Neural-network predictions for possibly hypothetical materials

When the AlGaN2(10-10)–Yb interface is calculated with ML-r2SCAN with HSE06 band edges (remark: this method failed a lab check), the n-type SBH is 1.87 eV.
When the Ge(110)–NbS interface is calculated with ML-r2SCAN with HSE06 band edges (remark: this method failed a lab check), the n-type SBH is 0.49 eV.
We ran ML-r2SCAN with HSE06 band edges on the Si(110)–ReB2 interface, with interfacial Se (remark: this method failed a lab check) and found that its n-type SBH is 0.20 eV.
When Hf5Si3 on β-Ga2O3(001) is calculated with ML-r2SCAN with HSE06 band edges (remark: this method failed a lab check), the n-type SBH is -0.06 eV.
We ran ML-r2SCAN with HSE06 band edges on Mn2Ga5 on AlGaN2(000-1) (remark: this method failed a lab check) and found that its n-type SBH is 1.64 eV.
When the diamond(111)–PtBi interface is calculated with ML-r2SCAN with HSE06 band edges (remark: this method failed a lab check), the n-type SBH is 4.14 eV.
We ran ML-r2SCAN with HSE06 band edges on Hf2Ga on InGaP2(001) (remark: this method failed a lab check) and found that its n-type SBH is 0.74 eV.
When the GaAs(110)–TaPd2 interface is calculated with ML-r2SCAN with HSE06 band edges (remark: this method failed a lab check), the n-type SBH is 0.59 eV.
When the ZnO(10-10)–Cu3Se2 interface is calculated with ML-r2SCAN with HSE06 band edges (remark: this method failed a lab check), the n-type SBH is 0.46 eV.
When PdGa on AlGaN2(10-10) is calculated with ML-r2SCAN with HSE06 band edges (remark: this method failed a lab check), the n-type SBH is 2.09 eV.
When the c-BN(110)–Ni4B3 interface is calculated with ML-r2SCAN with HSE06 band edges (remark: this method failed a lab check), the n-type SBH is 2.80 eV.
When the AlN(0001)–Nb4N5 interface is calculated with ML-r2SCAN with HSE06 band edges (remark: this method failed a lab check), the n-type SBH is 2.92 eV.
When Ti5Ge3 on c-BN(110) is calculated with ML-r2SCAN with HSE06 band edges (remark: this method failed a lab check), the n-type SBH is 3.17 eV.
When TaCr2 on ZnO(0001) is calculated with ML-r2SCAN with HSE06 band edges (remark: this method failed a lab check), the n-type SBH is -0.60 eV.
We ran ML-r2SCAN with HSE06 band edges on the Ga2AsP(110)–TaNi3 interface (remark: this method failed a lab check) and found that its n-type SBH is 1.02 eV.
We ran ML-r2SCAN with HSE06 band edges on the O-terminated diamond(100)–Ca2N interface (remark: this method failed a lab check) and found that its n-type SBH is 3.82 eV.
We ran ML-r2SCAN with HSE06 band edges on YGa on CdS(0001) (remark: this method failed a lab check) and found that its n-type SBH is -0.45 eV.
We ran ML-r2SCAN with HSE06 band edges on the AlGaN2(0001)–Rh2P interface (remark: this method failed a lab check) and found that its n-type SBH is 1.68 eV.
We ran ML-r2SCAN with HSE06 band edges on the Ga2AsP(001)–PtTe interface (remark: this method failed a lab check) and found that its n-type SBH is 1.30 eV.
When the CdS(10-10)–TiPdGe interface is calculated with ML-r2SCAN with HSE06 band edges (remark: this method failed a lab check), the n-type SBH is 0.17 eV.
When the CdS(000-1)–VSn2 interface is calculated with ML-r2SCAN with HSE06 band edges (remark: this method failed a lab check), the n-type SBH is 0.46 eV.
When the AlN(0001)–CuAl2 interface is calculated with ML-r2SCAN with HSE06 band edges (remark: this method failed a lab check), the n-type SBH is 2.48 eV.
When the ZnO(0001)–VGe2 interface is calculated with ML-r2SCAN with HSE06 band edges (remark: this method failed a lab check), the n-type SBH is -0.52 eV.
When the O-terminated diamond(111)–Nb3Sn interface is calculated with ML-r2SCAN with HSE06 band edges (remark: this method failed a lab check), the n-type SBH is 3.86 eV.